compound  space group  theory  result
SiSn2GeC2S8  Pnma  ML-DFT (r2SCAN)  formation energy -0.29 eV/atom
monolayer GeSe supported on Os (0001)  -  ML-r²SCAN+rVV10  unrelaxed W_sep 2.48 J/m2